At the ML-r2SCAN+rVV10 level, the (100) surface of Zr6Ti6CS6N (space group P2/m) shows a vacuum work function of 3.85 eV.
According to ML-r2SCAN+rVV10, amorphous Hf59Ni25Zr11Ge5 oxide (remark: a learned potential made the glass) has an energy of formation ΔEf of -3.30 eV atom⁻¹.